Rough figures, taken from calculations and perturbed at random.

Approximate PBE0 predicts the binding energy (positive if they attract) (Ca_Al(0) + Zn_Al(0) → Ca_Al–Zn_Al(0)) for zinc on the aluminum site neighboring calcium on the aluminum site in alpha-Al2O3 (R-3c) to be about 0.65 eV.
We consider GaAs0.1875P0.8125/AlP on AlP(001), for which the approximate HSE06 + SOC electron barrier from the first layer into the second is -0.74 eV.
We consider 1L-MgBr2/1L-SnS2, for which the approximate r²SCAN+rVV10 with HSE06 band edges electron barrier from the lower sheet into the upper is 2.77 eV.
Within approximate HSE06 + SOC, the hole barrier from the first layer into the second for In0.875Al0.125As0.1875P0.8125/In0.9375Al0.0625P on InP(001) comes to 0.14 eV.
Modelling tin on the hafnium site neighboring calcium on the hafnium site in monoclinic HfO2 (remark: the host may rearrange around Ca_Hf–Sn_Hf(0)) with approximate hybrid DFT (HSE06), one finds that the transition level below conduction band (0/-2) is 3.9 eV.
Note that the approximate r²SCAN (VASP, unrelaxed) shift of the electron barrier for Al_Si in the film at the a-Ti0.50(Si,Ge)0.50/Si0.5Ge0.5 interface (sample 17, site 3, neighbors: 3 Ti, 1 Ge, 2 Si) is about 0.04 eV.
Checked the approximate hybrid DFT (HSE06) transition level below conduction band (+3/+2) for a carbon self-interstitial neighboring substitutional aluminum in C (Fd-3m) (remark: Al_C–C_i(+3) has rearranged away from the named sites; Al_C–C_i(+3) may not be converged; Al_C–C_i(+2) has rearranged away from the named sites) and got about 4.59 eV.
As for Mg on Ga's site next to a vacancy of N in wurtzite GaN (P63mc), the binding energy (positive if they attract) (between neutral defects) with approximate hybrid DFT (HSE06) comes out at about 3.1 eV.
The approximate DFT (r2SCAN) result for the segregation energy (from the interior of GaAs) of the In0.25Ga0.75As/GaAs(001) heterojunction with an interfacial Cu interstitial (impurity sheet density 1.56×10¹⁴ cm⁻²) is about -0.15 eV.
Approximate hybrid DFT (HSE06) puts the transition level below conduction band (0/-3) for a vacancy on the zirconium sublattice neighboring niobium on the zirconium site in m-ZrO2 (remark: the host may rearrange around Nb_Zr–v_Zr(0)) at about 3.39 eV.
Method: approximate hybrid DFT (HSE06); property: migration barrier (in all three dimensions); structure: Ag migration by the interstitial mechanism in SiGe (F-43m, ordered zinc-blende, charge +1); value: 0.07 eV.
At the approximate hybrid DFT (HSE06) level, the metastable transition level above valence band (0/-1) for titanium on the zirconium site neighboring carbon on the oxygen site in monoclinic ZrO2 (P21/c) is 3.73 eV.
